# Surrogate-model predictions for materials that may not exist

formula & symmetry & theory & remark & estimated band gap [eV] \\
\hline
Lu$_{2}$Hf$_{3}$Ga$_{2}$GeO$_{14}$ & P2/m & ML-HSE06 hybrid DFT & - & 5.14 \\
Ru$_{2}$NbO$_{6}$ & C2/m & ML-HSE06 hybrid DFT & - & 0.20 \\
BaSr$_{3}$V$_{2}$CoO$_{10}$ & Pnma & ML-QSGW & - & 5.22 \\
NiIr$_{2}$ & Pa$\bar{3}$ & ML-HSE06 hybrid DFT & - & 0.00 \\
Gd$_{2}$Zn$_{2}$O$_{5}$ & Pbcn & ML-HSE06 hybrid DFT & - & 3.83 \\
Ba2HfSe4 & P21/m & ML-HSEsol & - & 2.99 \\
K$_{2}$Mn$_{2}$S$_{3}$ & C2/c & ML-HSE06 hybrid DFT & - & 3.42 \\
NaKIrF$_{6}$ & P$\bar{3}$1c & ML-HSE06 hybrid DFT & - & 2.13 \\
MgH$_{2}$P$_{3}$O$_{10}$·2H$_{2}$O & P2/c & ML-HSE06 hybrid DFT & - & 5.91 \\
LuLa35Mo6O72 & P1 & ML-HSE06 hybrid DFT & - & 3.69 \\
Te4W3TiO12 & P21 & ML-HSE06 hybrid DFT & - & 0.08 \\
KNaLi$_{2}$Tc$_{4}$O$_{12}$ & P3m1 & ML-HSE06 hybrid DFT & - & 0.00 \\
CuTiTe3 & R3c & ML-GW (G0W0@r2SCAN) & - & 0.25 \\
CaYb$_{2}$O$_{4}$ & Cmcm & ML-HSE06 hybrid DFT & - & 4.24 \\
DyHBr2 & P63/mmc & ML-HSE06 hybrid DFT & 4f levels left out & 4.73 \\
La(SH)2Br & P21/m & ML-HSE06 hybrid DFT & - & 3.69 \\